Machine-learning estimates, not calculations

Task: estimate the ML-estimated r2SCAN+rVV10 result for Au (100) (Fm-3m) grown on InSe (0001) (P63/mmc) (remark: this method failed a lab check: work of separation).
Answer: separation work 0.61 J/m²

Q: What does ML-estimated r2SCAN+rVV10 give for CuAu (101) (P4/mmm) grown on TaC (100) (Fm-3m)?
A: The separation work is 2.11 J/m².

Task: estimate the ML-estimated r2SCAN+rVV10 result for Al (111) (Fm-3m) grown on Si2N2O (100) (Cmc21) (remark: this method failed a lab check: work of separation).
Answer: separation work 2.57 J/m²

Task: estimate the ML-estimated r2SCAN+rVV10 result for P63/mmc Pt2Si3(0001) on Fmmm Rb2P3(111) (remark: this method failed a lab check: work of separation).
Answer: separation work 0.98 J/m²

Task: estimate the ML-estimated r2SCAN+rVV10 result for TiGa3 (001) (I4/mmm) grown on AlF3 (11-20) (R-3c) (remark: this method failed a lab check: work of separation).
Answer: separation work 0.65 J/m²

Q: What does ML-estimated r2SCAN+rVV10 give for Pd (111) bonded to Al-ended Ti2AlN (0001) (remark: this method has passed no lab check, and failed one on pairs that react)?
A: The ideal work of separation (W_sep) is 4.63 J/m².

Q: What does ML-estimated r2SCAN+rVV10 give for P6/mmm LaGa2(0001) on P63mc CdSe(0001)A (remark: this method failed a lab check: work of separation)?
A: The separation work is 1.8 J/m².

Task: estimate the ML-estimated r2SCAN+rVV10 result for SrS2 (112) (I4/mcm) grown on ZnGa2O4 (110) (Fd-3m).
Answer: separation work 1.22 J/m²

Task: estimate the ML-estimated r2SCAN+rVV10 result for I4/mmm Pa(110) on Pnma PtGe(101).
Answer: separation work 3.7 J/m²

Q: What does ML-estimated r2SCAN+rVV10 give for YSi2 (11-20) (P6/mmm) grown on Rb2SnCl6 (111) (Fm-3m) (remark: this method failed a lab check: work of separation)?
A: The separation work is 0.56 J/m².

Q: What does ML-estimated r2SCAN+rVV10 give for Hf (10-11) (P63/mmc) grown on Ru (10-11) (P63/mmc)?
A: The separation work is 5.64 J/m².

Task: estimate the ML-estimated r2SCAN+rVV10 result for TaN (10-10) (P-62m) grown on ZnRh2O4 (111) (Fd-3m) (remark: this method failed a lab check: work of separation).
Answer: separation work 4.21 J/m²

Task: estimate the ML-estimated r2SCAN+rVV10 result for Mo (110) (Im-3m) grown on TiSi (210) (Pnma).
Answer: separation work 4.06 J/m²

Q: What does ML-estimated r2SCAN+rVV10 give for I4/mcm CuAl2(211) on Fm-3m GeTe(100) (remark: this method failed a lab check: work of separation)?
A: The separation work is 1.12 J/m².

Q: What does ML-estimated r2SCAN+rVV10 give for Imma BaAg2(011) on C2/m Ta2Te3(20-1)?
A: The separation work is 0.95 J/m².

Task: estimate the ML-estimated r2SCAN+rVV10 result for R-3m PdCoO2(0001) on I41/amd YSi2(101).
Answer: separation work 4.56 J/m²